Learned estimates of DFT results for materials that may not exist.

With ML-r²SCAN+rVV10, we obtain for amorphous Sr68B16Ca10Zr6 oxide (remark: a learned potential made the glass) a ΔE$_{f}$ of -3.05 eV per atom.
Calculations on amorphous silicon titanium oxynitride (Ti/(Si+Ti) = 0.3, N/(N+O) = 0.36) with ML-r²SCAN+rVV10 (remark: a learned potential made the glass) yield a ΔE$_{f}$ of -2.30 eV per atom.
Calculations on amorphous La93Al7 oxide with ML-r²SCAN+rVV10 (remark: a learned potential made the glass) yield a ΔE$_{f}$ of -3.64 eV per atom.
With ML-r²SCAN+rVV10, we obtain for amorphous Nb52Ta48 oxide (remark: a learned potential made the glass) a ΔE$_{f}$ of -2.92 eV per atom.
With ML-r²SCAN+rVV10, we obtain for a-Ge$_{0.41}$As$_{0.07}$Se$_{0.52}$ (remark: a learned potential made the glass) a ΔE$_{f}$ of -0.13 eV per atom.
With ML-r²SCAN+rVV10, we obtain for amorphous B91Ta5Si4 oxide (remark: a learned potential made the glass) a ΔE$_{f}$ of -2.61 eV per atom.
With ML-r²SCAN+rVV10, we obtain for amorphous Sb68In21Hf8Zn3 oxide (remark: a learned potential made the glass) a ΔE$_{f}$ of -1.74 eV per atom.
With ML-r²SCAN+rVV10, we obtain for a-B-H-C-N (14 at.% H, 13 at.% C and 7 at.% N, balance B, 1.770 g/cm3) (remark: a learned potential made the glass) a ΔE$_{f}$ of 0.09 eV per atom.
With ML-r²SCAN+rVV10, we obtain for amorphous Zn29As49Te8Se14 (remark: a learned potential made the glass) a ΔE$_{f}$ of -0.22 eV per atom.
With ML-r²SCAN+rVV10, we obtain for amorphous Bi70Hf16Zr14 oxide (remark: a learned potential made the glass) a ΔE$_{f}$ of -2.11 eV per atom.
With ML-r²SCAN, we obtain for Fe–Co–Zr–B metallic glass (40 at.% Fe, 20 at.% Co, 10 at.% Zr and 30 at.% B) (remark: a learned potential made the glass) a ΔE$_{f}$ of -0.10 eV per atom.
Calculations on glassy Ni86Si14 with ML-r²SCAN (remark: a learned potential made the glass) yield a ΔE$_{f}$ of -0.11 eV per atom.
Calculations on a-Ag$_{0.76}$Mg$_{0.08}$Se$_{0.16}$ with ML-r²SCAN+rVV10 (remark: a learned potential made the glass) yield a ΔE$_{f}$ of -0.10 eV per atom.
Calculations on Ni$_{0.64}$Co$_{0.11}$P$_{0.25}$ metallic glass with ML-r²SCAN (remark: a learned potential made the glass) yield a ΔE$_{f}$ of -0.31 eV per atom.
Calculations on amorphous Co69Mg20Na11 oxide with ML-r²SCAN+rVV10 (remark: a learned potential made the glass) yield a ΔE$_{f}$ of -1.85 eV per atom.
With ML-r²SCAN+rVV10, we obtain for a-Zr$_{0.66}$Sr$_{0.22}$La$_{0.12}$O$_{1.72}$ (remark: a learned potential made the glass) a ΔE$_{f}$ of -3.62 eV per atom.